Surrogate-model predictions for materials that may not exist (not calculations):

Calculations on the (31-2) surface of RePd3 (C2/m) with ML-r2SCAN+rVV10 yield a work function Φ of 5.16 eV.
With ML-DFT-r2SCAN, we obtain for Sc₃Pd₂Zn (P4/mmm) a bare plasma frequency ωpl of 5.04 eV.
With ML-r2SCAN+rVV10, we obtain for a (1 1 1)-oriented surface of CdBiAs (I2₁2₁2₁) an E_surf of 0.50 J/m^2.
Calculations on InGaAs₂(001) contacted by LaRh₂ with ML-DFT-r2SCAN yield an interfacial energy of -0.31 J/m^2.